InP covered by a-Ti0.9Zn0.1O1.9 by ML-r²SCAN with hybrid band edges (remark: a learned potential made the glass; this method failed a lab check) => conduction band offset (Ti0.9Zn0.1O1.9 relative to InP) 1.29 eV